Predictions of a model fitted to DFT for materials that may not exist

Crystal	Symmetry	Theory	Vibrational contribution to the free energy at 200 K [meV per atom]
LaB₂	P6₃/m	ML-r²SCAN	59.3
Ca2CuGe3	Fmmm	ML-r²SCAN	5.5
CaHgMo₂O₈	I4̄	ML-r²SCAN	51.5
K₆MgBr₈	Fm3̄m	ML-r2SCAN+rVV10	-19.1